ErSi/3C-SiC(110) Schottky junction | ML-r2SCAN | specific interfacial energy: 2.21 J/m²
ZrC/Si(110) Schottky junction, with Ga segregated at the interface | ML-r2SCAN | specific interfacial energy: 0.79 J/m²
MgGa₂/Cd₂SeTe(001) Schottky junction | ML-r2SCAN | specific interfacial energy: -0.05 J/m²
Mo₃Ga/CdTe(110) Schottky junction | ML-r2SCAN | specific interfacial energy: 1.66 J/m²
Ni₅Ga₃/InGaAs₂(110) Schottky junction | ML-r2SCAN | specific interfacial energy: 0.97 J/m²
Au3Cu on GaAs(001) | ML-r2SCAN | specific interfacial energy: 0.64 J/m²
ScIr on Si(111), with segregated Se | ML-r2SCAN | specific interfacial energy: 0.24 J/m²
NbB on ZnTe(110) | ML-r2SCAN | specific interfacial energy: 1.71 J/m²
CuS2 on AlSb(001) | ML-r2SCAN | specific interfacial energy: -0.73 J/m²
Ni₃Sb/Si(111) Schottky junction | ML-r2SCAN | specific interfacial energy: -0.49 J/m²
Pd3Sn on AlN(0001) | ML-r2SCAN | specific interfacial energy: 2.13 J/m²
Yb/ZnTe(001) Schottky junction | ML-r2SCAN | specific interfacial energy: -3.10 J/m²
Ti₂AlC/InGaAs₂(001) Schottky junction | ML-r2SCAN | specific interfacial energy: -0.26 J/m²
Cr₃Si/SiGe(100) Schottky junction | ML-r2SCAN | specific interfacial energy: 1.95 J/m²
YC₂/Si(111) Schottky junction, with Bi segregated at the interface | ML-r2SCAN | specific interfacial energy: 0.37 J/m²
Mo₈P₅/SiGe(100) Schottky junction | ML-r2SCAN | specific interfacial energy: 1.21 J/m²
MoB on diamond(111) | ML-r2SCAN | specific interfacial energy: 3.99 J/m²
V₃Pd/BeTe(001) Schottky junction | ML-r2SCAN | specific interfacial energy: 1.12 J/m²
Ta₂AlC/AlP(110) Schottky junction | ML-r2SCAN | specific interfacial energy: 0.84 J/m²
Be5Au on AlGaN2(000-1) | ML-r2SCAN | specific interfacial energy: -0.80 J/m²
HfMo₂/SiGe(110) Schottky junction | ML-r2SCAN | specific interfacial energy: 0.30 J/m²
YAs/AlGaN₂(101̄0) Schottky junction | ML-r2SCAN | specific interfacial energy: 1.55 J/m²
Re3B on InAlAs2(001) | ML-r2SCAN | specific interfacial energy: 1.86 J/m²
Pd₂B/InGaAs₂(001) Schottky junction | ML-r2SCAN | specific interfacial energy: 0.57 J/m²
RhSi/4H-SiC(0001̄) Schottky junction | ML-r2SCAN | specific interfacial energy: 1.76 J/m²
Ni₃Si/GaN(0001̄) Schottky junction | ML-r2SCAN | specific interfacial energy: 1.87 J/m²
ScZn/Ge(100) Schottky junction | ML-r2SCAN | specific interfacial energy: -0.55 J/m²
Ti₂N/Si(111) Schottky junction, with Ga segregated at the interface | ML-r2SCAN | specific interfacial energy: 0.98 J/m²
CuAl/AlN(101̄0) Schottky junction | ML-r2SCAN | specific interfacial energy: 1.97 J/m²
ScCo2 on GaP(001) | ML-r2SCAN | specific interfacial energy: -0.07 J/m²
CoAl/Ge(111) Schottky junction | ML-r2SCAN | specific interfacial energy: 1.21 J/m²
SrGe/Ga₂AsSb(001) Schottky junction | ML-r2SCAN | specific interfacial energy: -0.34 J/m²